Estimates, from a fitted model

Columns: ML-estimated ionisation energy [eV]; ML-estimated modulus of rigidity [GPa]
Eu3ScMn6P7 (europium scandium manganese phosphide): 4.2 44
Ba0.97Y0.03TiO3 (barium yttrium titanium oxide): 6.7 75
CrGeO3 [R-3, No. 148]: 6.3 68
AgTi2H2S2N2Cl: 6.6 20
NaSr2ReN4 (sodium strontium rhenium nitride): 3.6 35
K2NaHoSb2 (potassium sodium holmium antimonide): 2.2 14
Cs3Sb2F9 [P-3m1, No. 164]: 7.1 9
Ce2OCl4: 5.8 21
Rb0.6Cs2.4Sb2I9: 5.8 6.3
AlSe4BPb: 6.1 17
CoH8Ca2S2I2N4: 5.4 13
ZnB3I11: 6.5 5.5
Rb4MgI6 (rubidium magnesium iodide): 6.1 6.0
IF3: 9.0 9
PbCuSF: 5.2 27
Pb2CoW0.94Te0.06O6: 5.4 49